Estimates for ideal, clean interfaces

{"compound": "Ru₄Si₃(001) on a CaWO₄(101) substrate", "method": "estimated r2SCAN+rVV10", "remark": "this method failed a lab check: work of separation", "ideal work of separation [J/m²]": 0.9}
{"compound": "I-42d SiO2(001) on I4/mmm Ca4Bi2O(001)", "method": "estimated r2SCAN+rVV10", "ideal work of separation [J/m²]": 2.06}